Estimates from a network trained on simulations (not simulated directly)

ErAgP₂Se₆ [P-31c]; ML-r²SCAN+rVV10; formation energy: -0.7 eV per atom
AgMg₂Ga₉ [P4/mmm]; ML-r2SCAN meta-GGA; formation energy: 0.0 eV per atom